Estimates for ideal, clean interfaces

compound, functional, remark, work of separation W_sep [J/m²]
LaSb (100) with a Pd3Sn (100) overlayer, estimated r²SCAN+rVV10, -, 2.4
Nb3B2 (100) with a ZrTe2 (0001) overlayer, estimated r²SCAN+rVV10, -, 1.74
WB2 (0001) with a HoHg (111) overlayer, estimated r²SCAN+rVV10, -, 3.59
Fm-3m Mg2Sn(110) on Immm Rb2PtS2(001), estimated r²SCAN+rVV10, -, 0.28
Pt3Sn(111) on TiAl-ended Ti3AlC(001) (antiperovskite structure), estimated r²SCAN+rVV10, "this method has passed no lab check, and failed one on pairs that react", 3.94
Cr3Si (100) with an Ir3Si (101) overlayer, estimated r²SCAN+rVV10, -, 4.9
Pm-3m K3OI(100) on Pm-3m CsPbCl3(100), estimated r²SCAN+rVV10, -, 1.19
P41212 SiO2(100) on Pna21 CdP2(010), estimated r²SCAN+rVV10, -, 1.08